## Lu₁₁Y₁₅La₆O₄₈ (space group C2), Lu–La antisite pair, charge: 0
ML-DFT (r2SCAN) results
site-exchange energy for two neighboring atoms: 0.00 eV

## ordered Mg₀.₅Zn₀.₃Cd₀.₂Te (space group P4̄3m), Mg–Zn antisite pair, charge: 0
ML-r²SCAN+rVV10 results
site-exchange energy for two neighboring atoms: -0.11 eV

## GaAs (space group F4̄3m), Ga–As antisite pair, charge: 0
ML-DFT (r2SCAN) results
site-exchange energy for two neighboring atoms: 2.27 eV

## Sc₃Ag₃Ge₄Pd₄ (space group P4̄3m), Ge–Pd antisite pair, charge: 0
ML-DFT (r2SCAN) results
site-exchange energy for two neighboring atoms: 0.86 eV

## SnYLaTe₇ (space group Amm2), Sn–Y antisite pair, charge: 0
ML-r²SCAN+rVV10 results
site-exchange energy for two neighboring atoms: 0.55 eV

## Ti₂SrRaO₆ (space group I4mm), Ra–Sr antisite pair, charge: 0
ML-DFT (r2SCAN) results
site-exchange energy for two neighboring atoms: -0.04 eV

## Ba₃Si₂B₆O₁₆ (space group P1̄), B–Si antisite pair, charge: 0
ML-DFT (r2SCAN) results
site-exchange energy for two neighboring atoms: 0.81 eV

## Ca3IrCu (space group Pmmn), Cu and Ir on each other's sites, charge: 0
ML-DFT (r2SCAN) results
site-exchange energy for two neighboring atoms: 0.23 eV

## Nd2O2Te (space group I4/mmm), Nd and Te on each other's sites, charge: 0
ML-DFT (r2SCAN) results
site-exchange energy for two neighboring atoms: 11.42 eV

## Pt₇Ta₂Ca₂Sr (space group R3̄m), Ta–Pt antisite pair, charge: 0
ML-DFT (r2SCAN) results
site-exchange energy for two neighboring atoms: 1.39 eV

## monoclinic double perovskite TaDySr₂O₆, Dy–Sr antisite pair, charge: 0
ML-DFT (r2SCAN) results
site-exchange energy for two neighboring atoms: 1.58 eV

## Mo₃Lu₂O₁₂ (space group C2/c), Mo–Lu antisite pair, charge: 0
ML-DFT (r2SCAN) results
site-exchange energy for two neighboring atoms: 4.41 eV